These notes report only estimates from a machine-learned model of what the named methods would give, not calculations or measurements. Some random noise has been added.

We consider TiSi-ended Mn5Si3-type Ti5Si3(10-11) coated with Cu(111), with 4.1 H atoms per square nanometre at the boundary (remark: not checked against measurements), for which the ML-estimated r2SCAN relaxed work of separation (impurity left on the energetically preferred surface) is about 2.41 J/m2.
For one Au atom in an interstitial position in the first coordination shell of substitutional Pd on the Ge site in germanium, the ML-estimated HSE06 binding energy (drop in energy from two distant neutral defects to one neutral pair) is about 1.2 eV.
In ML-estimated r2SCAN, the work of separation (relaxed, with the impurity staying on whichever surface gives the lower energy) associated with Cu(111) in contact with Fe2P-type Pd2Si(10-11) across an interface containing N at a coverage of 1/4 ML (remark: not checked against measurements) is 2.1 J/m2.
Within the ML-estimated r2SCAN+rVV10 approximation, the relaxed work of separation (cost per unit area of detaching the film, with the impurity on the more favourable face) for an overlayer of Cu3Au(111) on Al-ended Ti2AlN(0001) (211 MAX structure) with an amount of N equivalent to 1/2 ML at the buried interface (remark: this method has passed no lab check, and failed one on pairs that react) takes the value 1.9 J/m2.
System: Re(0001) in contact with rock salt-type TiC(110) across an interface containing H at 2/3 monolayer coverage (remark: this method has passed no lab check, and failed one on pairs that react); functional: ML-estimated r2SCAN+rVV10; relaxed separation work: 3.5 J/m².
Next is the 1NN complex of vanadium at an interstitial site with an extra Ta atom between lattice sites in WS2 (P63/mmc), where ML-estimated HSE06 puts the pair binding strength (energy by which the neutral pair lies below its separate neutral constituents) at about 1.06 eV.
For the Nb(110)/SrO-ended SrTiO3(001) (cubic perovskite structure) stack with 6.6e14 S atoms per square centimetre between the layers (remark: not checked against measurements), the ML-estimated r2SCAN relaxed adhesion energy (work per area to split the interface, minimized over which surface keeps the impurity) is 0.5 J/m2.
In this work, the incremental interstitial binding energy for the complex formed when one Mn atom in an interstitial position joins the SiV cluster in Ge (Fd-3m) (remark: all defects neutral) at the ML-estimated HSE06 level is 4.2 eV.
System: Hf at an interstitial site in the interfacial region of TiIr/Si(001) (remark: an idealized interface); functional: ML-estimated r2SCAN; interfacial dopant segregation energy: about -3.3 eV.
Based on ML-estimated HSE06, the binding energy (separated minus paired, all defects neutral) for monolayer WSe2 with the Ni adatom sitting right next to As occupying one W site is estimated at 2.9 eV.
Our ML-estimated HSE06 estimate of the trap binding energy (last interstitial only, all species neutral, positive if trapped) for interstitial Al added to a single MgV defect in silicon is 3.74 eV.
